Calculated results with some random noise added

alpha-Al₂O₃, (C_Al + La_Al) complex
functional: approximate HSE06
remark: C_Al–La_Al(-5) can rearrange into a lower defect; C_Al–La_Al(-5) has rearranged away from the named sites; the host may rearrange around C_Al–La_Al(-5); C_Al–La_Al(-5) may not be converged; the host may rearrange around C_Al(-3)
binding energy (positive if they attract) (Fermi level at the conduction band's bottom): 4.02 eV

4H-SiC (space group P6₃mc), (F_C + Ge_Si) complex
functional: approximate HSE06
binding energy (positive if they attract) (Fermi level at mid-gap): 0.9 eV

β-Ga₂O₃ (space group C2/m), (Cl_O + Li_Ga) complex
functional: approximate HSE06
binding energy (positive if they attract) (Cl_O(+1) + Li_Ga(-2) → Cl_O–Li_Ga(-1)): 2.23 eV

zinc-blende GaP (space group F-43m), S on P's site next to Zn on Ga's site
functional: approximate HSE06
binding energy (positive if they attract) (between neutral defects): 2.95 eV

alpha-quartz SiO₂, (F_O + Hᵢ) complex
functional: approximate HSE06
remark: the host may rearrange around F_O(0)
binding energy (positive if they attract) (between neutral defects): 4.58 eV

argutite (GeO₂), (Va_O + Va_O) complex
functional: approximate HSE06
binding energy (positive if they attract) (v_O(0) + v_O(0) → v_O–v_O(0)): 0.84 eV

monoclinic HfO2 (space group P21/c), Sn on Hf's site next to Zr on Hf's site
functional: approximate HSE06
binding energy (positive if they attract) (Sn_Hf(0) + Zr_Hf(0) → Sn_Hf–Zr_Hf(0)): -0.07 eV

Si, (Al_Si + Siᵢ) complex
functional: approximate HSE06
remark: Al_Si–Si_i(+1) has rearranged away from the named sites
binding energy (positive if they attract) (Al_Si(-1) + Si_i(+2) → Al_Si–Si_i(+1)): 1.87 eV

h-BN (space group P6₃/mmc), (Si_B + Va_B) complex
functional: approximate HSE06
remark: v_B can rearrange into a lower defect
binding energy (positive if they attract) (Si_B(0) + v_B(-2) → Si_B–v_B(-2)): 3.03 eV

A-type La₂O₃, (Si_La + Oᵢ) complex
functional: approximate HSE06
binding energy (positive if they attract) (between neutral defects): 2.28 eV

monoclinic ZrO₂ (space group P2₁/c), (Al_Zr + Hᵢ) complex
functional: approximate HSE06
remark: the host may rearrange around Al_Zr–H_i(+2); the host may rearrange around Al_Zr(+1)
binding energy (positive if they attract) (Al_Zr(+1) + H_i(+1) → Al_Zr–H_i(+2)): 0 eV

monoclinic InGaZnO₄ (space group P2/m), (Ga_Zn + Va_Zn) complex, compositionally ordered alloy
functional: approximate HSE06
remark: the host may rearrange around v_Zn(0)
binding energy (positive if they attract) (between neutral defects): 2.08 eV

AlN, (Y_Al + Va_N) complex
functional: approximate HSE06
binding energy (positive if they attract) (between neutral defects): 1.51 eV

ZnTe, (Va_Te + Va_Zn) complex
functional: approximate HSE06
remark: v_Te can rearrange into a lower defect
binding energy (positive if they attract) (v_Te(+2) + v_Zn(-2) → v_Te–v_Zn(0)): 1.5 eV

GaAs, (Be_Ga + Mg_Ga) complex
functional: approximate HSE06
binding energy (positive if they attract) (Be_Ga(-1) + Mg_Ga(-1) → Be_Ga–Mg_Ga(-2)): -0.25 eV

bixbyite In₂O₃, (F_O + Zn_In) complex
functional: approximate HSE06
binding energy (positive if they attract) (F_O(+1) + Zn_In(0) → F_O–Zn_In(+1)): 0.66 eV

Ge, (Va_Ge + Va_Ge) complex
functional: approximate HSE06
binding energy (positive if they attract) (v_Ge(-2) + v_Ge(-2) → v_Ge–v_Ge(-4)): 1.17 eV

diamond (C), (Be_C + Hᵢ) complex
functional: approximate HSE06
binding energy (positive if they attract) (Fermi level at the conduction band's bottom): 0.36 eV

GaN, (Va_Ga + Va_N) complex
functional: approximate HSE06
binding energy (positive if they attract) (v_Ga(-2) + v_N(+1) → v_Ga–v_N(-1)): 2.9 eV

tetragonal HfSiO₄ (space group I4₁/amd), (Al_Si + Ti_Hf) complex
functional: approximate HSE06
binding energy (positive if they attract) (Al_Si(-1) + Ti_Hf(-2) → Al_Si–Ti_Hf(-3)): -1.08 eV

monoclinic ordered Hf₀.₅Zr₀.₅O₂ (space group Pc), (Ti_Hf + Y_Hf) complex, compositionally ordered alloy
functional: approximate HSE06
binding energy (positive if they attract) (Fermi level at mid-gap): 0.06 eV

tetragonal ZrSiO₄ (space group I4₁/amd), (Va_O + Va_O) complex
functional: approximate HSE06
binding energy (positive if they attract) (v_O(-2) + v_O(-1) → v_O–v_O(-3)): -0.03 eV

rhombohedral perovskite LaAlO₃, (F_O + Si_Al) complex
functional: approximate HSE06
binding energy (positive if they attract) (F_O(+1) + Si_Al(+1) → F_O–Si_Al(+2)): 0.01 eV

AlAs, (O_As + Va_Al) complex
functional: approximate HSE06
remark: v_Al can rearrange into a lower defect
binding energy (positive if they attract) (O_As(+1) + v_Al(-1) → O_As–v_Al(0)): 1.86 eV